Estimates, from a fitted model

Columns: ML-estimated bulk modulus [GPa]; ML-estimated Young modulus [gigapascals]; ML-estimated enthalpy of formation [eV/atom]; ML-estimated melting temperature [K]; ML-estimated highest zone-centre phonon frequency [cm^-1]
Ta2Nb2GeO11, 166 171 -2.79 1737 950
LiMnSi3, 98 175 -0.24 1173 490
GdMnSe3, 63 72 -1.40 1466 230
Li4LaAl, 26.5 33.9 -0.14 706 380
Ru5As4, 185 195 -0.28 1538 310
SnIBi2 (C2/m, No. 12), 31.7 30.9 -0.24 597 110
B6Sb, 148 349 -0.11 2145 1000
AlNi0.92Cu0.08, 155 191 -0.61 1717 350
CeNiAs, 89 116 -1.11 1633 230
Lu2InC, 93 133 -0.63 1893 450
CaMn3Al4O12, 232 327 -2.91 1925 760
Ag0.93Ge0.07, 100 81 0.02 1031 170
ZrAsS0.94Se0.06, 111 151 -1.36 1719 340
Na3MnO8, 37.1 44.6 -1.17 644 940
Li3YB, 27.7 35.8 -0.22 929 600
Yb2Nb2Ge2Br6O9, 34.0 54 -2.30 1144 930
LaNi2P1.48Ge0.52, 116 168 -0.95 1698 320
In0.95Sb0.05 (I4/mmm, No. 139), 41.0 23.9 -0.04 419 120
GaSbTiZr, 107 158 -0.75 1795 290
CaY3Se3F5, 74 96 -3.42 1656 430
Zr3AlWC, 160 237 -0.63 2191 540
Ba3Ho0.99Pr0.01Ru2O9, 129 142 -2.57 1882 770
Sr(NiSb3)4, 81 108 -0.27 1083 220
Ti0.9Ni0.1B1.97, 237 522 -0.98 3001 910
Pr5Nd3O12, 134 139 -3.74 2325 510
Si3NiW3, 255 344 -0.34 2047 500
MgSnF6, 17.0 60 -3.20 1222 630
CdIr2O6, 179 158 -0.90 1354 700
MnBrF, 36.9 42.3 -2.07 1028 370
La2Cr2In4As3P7, 70 92 -0.60 1282 380
CoNi1.57Cu0.43O, 158 144 -0.56 1365 480
P-62m TiRhP, 202 264 -1.19 2019 410